Task: estimate the ML-r²SCAN+rVV10 result for PrOBr(001) on top of Sr$_3$BiN(110) (remark: this method failed a lab check).
Answer: interface separation energy 0.29 J/m²